Estimated by a model fitted to DFT

ML-estimated HSE06 predicts that a complex of the Al-on-Zn substitution and the Ni_i defect at nearest-neighbour separation in wurtzite ZnO (remark: shallow levels aren't counted) has a thermodynamic +2/+1 level above the valence band of 1.67 eV.
estimated HSE06 predicts that the 1NN complex of Si substituting for Ga with the Ni_i defect in wurtzite GaN (P63mc) (remark: shallow levels aren't counted) has a transition level above valence band (+2/+1) of 1.23 eV.
estimated HSE06 predicts that Na in place of one Ga atom next to Ti in place of one Ga atom in β-Ga2O3 (remark: shallow levels aren't counted) has a transition level above valence band (0/-1) of 1 eV.
ML-predicted HSE06 gives the nearest-neighbour pair of B at a site normally held by C and I occupying one Si site in 4H-SiC (remark: shallow levels aren't counted) a +1/0 charge-state transition energy above the VBM of 1.85 eV.
estimated HSE06 predicts that the S_O-Te_O pair in α-quartz SiO2 (remark: shallow levels aren't counted) has a ε(+3/+2) referenced to the valence band edge of 0.08 eV.
ML-estimated HSE06 predicts that the Zr_Hf substitutional defect and B occupying one Hf site side by side in monoclinic HfO2 (remark: shallow levels aren't counted) has a thermodynamic +2/+1 level above the valence band of 0.32 eV.
surrogate HSE06 gives the 1NN complex of substitutional Ga on the N site with one P atom in place of a host Si atom in orthorhombic Si2N2O (remark: shallow levels aren't counted) a ε(-1/-3) above the valence band maximum of 5.84 eV.
estimated HSE06 gives a H_i interstitial beside a Fe_Al substitution in wurtzite AlN (remark: shallow levels aren't counted) a location of ε(0/-1) above the valence band edge of 4.17 eV.
estimated HSE06 hybrid DFT predicts that interstitial N next to interstitial vanadium (V, which isn't a vacancy) in MgO (Fm-3m) (remark: shallow levels aren't counted) has a (+3/+2) charge transition level above the VBM of 1.27 eV.
surrogate HSE06 gives one Sc atom in place of a host Ge atom next to substitutional Ba on the Ge site in α-quartz GeO2 (P3121) (remark: shallow levels aren't counted) a ε(0/-1) − E_V of 2.18 eV.
ML-HSE06 gives the C_i-Ni_i pair in silicon (remark: shallow levels aren't counted) a E(0/-1) − E_VBM of 0.98 eV.
ML-estimated HSE06 gives the nearest-neighbour pair of Ga at a site normally held by B and a single Hf atom replacing B in cubic BN (remark: shallow levels aren't counted) a (+1/0) level measured from the valence band maximum of 4.45 eV.
ML-HSE06 gives the Re_Zr-H_i pair in HfZrO4 (Pc) (an ordered alloy) (remark: shallow levels aren't counted) a ε(-2/-3) referenced to the valence band edge of 4.96 eV.
ML-predicted HSE06 predicts that Hf substituting for La and a single Ga atom replacing La side by side in rhombohedral LaAlO3 (remark: shallow levels aren't counted) has a location of ε(+2/+1) above the valence band edge of 0.12 eV.
ML-predicted HSE06 predicts that a complex of As in place of one Y atom and Fe at an Y site in bixbyite Y2O3 (remark: shallow levels aren't counted) has a ε(+1/0) referenced to the valence band edge of 2.8 eV.
surrogate HSE06 predicts that interstitial S adjacent to substitutional Ba on the W site in 2H-WS2 (remark: shallow levels aren't counted) has a -1/-2 level relative to the VBM of 0.9 eV.
surrogate HSE06 predicts that a nearest-neighbor pair of a carbon atom at an interstitial site and scandium on the carbon site in diamond (C) (remark: shallow levels aren't counted) has a position of the +2/+1 level above the VBM of 1.1 eV.
estimated HSE06 gives the first-neighbour pair formed by Se at a site normally held by O and S substituting for O in monoclinic ZrO2 (P21/c) (remark: shallow levels aren't counted) a location of ε(+6/+4) above the valence band edge of 1.14 eV.
estimated HSE06 gives the Ga_O-La_Ti pair in anatase (TiO2) (remark: shallow levels aren't counted) a 0/-1 level relative to the VBM of 2.96 eV.
ML-estimated HSE06 gives a complex of La on the Al site and P substituting for Al in sapphire (Al2O3) (remark: shallow levels aren't counted) a thermodynamic charge transition level (+3/+2) from the valence band of 0.14 eV.
estimated HSE06 predicts that the Na_La-O_i complex in hexagonal La2O3 (P-3m1) (remark: shallow levels aren't counted) has a -2/-4 level relative to the VBM of 2.52 eV.